ML-r2SCAN+rVV10 gives O (space group P3121) an electron effective mass along c of 1.8 m0.